Source of all values: a machine-learned model estimating the named method's output, not calculations or measurements. Some random noise has been added.

Entry for a vacancy with two P on neighbouring lattice sites in Si after capturing interstitial Mo (remark: all defects neutral): ML-HSE06 stepwise interstitial binding energy = 2.7 eV.
Checked the ML-HSE06 neutral-state binding energy for a single Zn interstitial and substitutional Ag side by side in germanium and got about 1.62 eV.
Within the ML-HSE06 approximation, the binding energy (separated minus paired, all defects neutral) for one W atom in an interstitial position paired with In at a site normally held by Ge at nearest-neighbour distance in Ge takes the value 1.2 eV.
Result for the Cu-on-Ge substitution adjacent to a single Fe interstitial in SiGe, ML-HSE06 level, pair binding strength (energy by which the neutral pair lies below its separate neutral constituents): about 1.5 eV.
The ML-HSE06 prediction for the binding energy (separated minus paired, all defects neutral) of one S atom in an interstitial position paired with C occupying one Al site at nearest-neighbour distance in wurtzite AlN is about 5.3 eV.
Our ML-HSE06 estimate of the defect-defect binding energy for bixbyite Y2O3 with one S atom in an interstitial position sitting right next to interstitial Ag (remark: all defects neutral) is 3.6 eV.
The value we adopt for the ML-r2SCAN interfacial segregation energy of RhSi on Ge(001) with a single Fe interstitial at the interface (remark: an idealized interface) is -2.05 eV.
